At the ML-r2SCAN with HSE06 band edges level, a Lu-on-Sb antisite defect in LuSbO4 (I4_1/a, tetragonal) (in the growth that favours it most) (remark: further charges may be stable) shows a formation energy with Fermi level in mid gap of 1.97 eV.

At the ML-r2SCAN with HSE06 band edges level, a substitutional Al impurity at the Mg site in MgZn7Se8 (F-43m, cubic) (in the growth that favours it most) (remark: further charges may be stable) shows a formation energy with Fermi level in mid gap of -0.54 eV.

At the ML-r2SCAN with HSE06 band edges level, a substitutional As impurity at the O site in Cu2SnO4 (Pna2_1, orthorhombic) (in the growth that favours it most) (remark: further charges may be stable) shows a formation energy with Fermi level in mid gap of 4.56 eV.

According to ML-r2SCAN with HSE06 band edges, a substitutional Li impurity at the Sr site in Sr4MnTi3O12 (R-3m, rhombohedral) (in the growth that favours it most) (remark: further charges may be stable) has a formation energy with Fermi level in mid gap of 1.47 eV.

According to an ML model of the study of a defect (r2SCAN+rVV10, against HSE06's band edges), Cu at an interstitial site in BaZn4O5 (P2_1, monoclinic) (remark: further charges may be stable) has a defect's formation energy in mid-gap, under the growth that favours it of 1.36 eV.

According to ML-r2SCAN+rVV10 with HSE06 band edges, Sr on Ag's site in Ag2In2SeTe3 (C2) (in the growth that favours it most) (remark: further charges may be stable) has a formation energy with Fermi level in mid gap of 1.45 eV.

At the ML-r2SCAN with HSE06 band edges level, a substitutional Sb impurity at the Ge site in BaGeO3 (C2/c, monoclinic) (in the growth that favours it most) (remark: further charges may be stable) shows a formation energy with Fermi level in mid gap of 1.07 eV.

At the ML-r2SCAN+rVV10 with HSE06 band edges level, As on Te's site in Rb2AgNbTe4 (Fddd) (in the growth that favours it most) (remark: further charges may be stable) shows a formation energy with Fermi level in mid gap of 1.07 eV.

At the ML-r2SCAN with HSE06 band edges level, a substitutional Nd impurity at the Tl site in TlTaO4 (I4_1/a, tetragonal) (in the growth that favours it most) (remark: further charges may be stable) shows a formation energy with Fermi level in mid gap of 0.27 eV.

According to an ML model of the study of a defect (r2SCAN+rVV10, against HSE06's band edges), a substitutional As impurity at the Te site in Mg2TeSe (R3m, rhombohedral) (remark: further charges may be stable) has a defect's formation energy in mid-gap, under the growth that favours it of 0.74 eV.

According to ML-r2SCAN+rVV10 with HSE06 band edges, interstitial Ta in Ta6O13(TeO3)2 (P6_3/m, hexagonal) (in the growth that favours it most) (remark: further charges may be stable) has a formation energy with Fermi level in mid gap of 2.94 eV.

At the ML model of the study of a defect (r2SCAN, against HSE06's band edges) level, Se at an interstitial site in BeZnSi2P4 (I-4, tetragonal) (remark: further charges may be stable) shows a defect's formation energy in mid-gap, under the growth that favours it of 3.82 eV.

According to ML-r2SCAN with HSE06 band edges, Sc on W's site in Sc2WO6 (P312) (in the growth that favours it most) (remark: further charges may be stable) has a formation energy with Fermi level in mid gap of 2.93 eV.

At the ML-r2SCAN+rVV10 with HSE06 band edges level, interstitial N in In4AsP3 (P-43m) (in the growth that favours it most) (remark: further charges may be stable) shows a formation energy with Fermi level in mid gap of 3.46 eV.

At the ML-r2SCAN with HSE06 band edges level, a substitutional P impurity at the Cr site in Bi14Cr5O36 (C2, monoclinic) (in the growth that favours it most) (remark: further charges may be stable) shows a formation energy with Fermi level in mid gap of 0.47 eV.

According to ML-r2SCAN with HSE06 band edges, I on Se's site in CsAsSe3 (P21) (in the growth that favours it most) (remark: further charges may be stable) has a formation energy with Fermi level in mid gap of 1.44 eV.